Surrogate-model predictions

{"formula": "P6/mmm BaAg5(10-10) on P63mc MgTe(10-10)", "xc": "estimated r2SCAN+rVV10", "remark": "this method failed a lab check: work of separation", "work of separation W_sep [J m⁻²]": 1}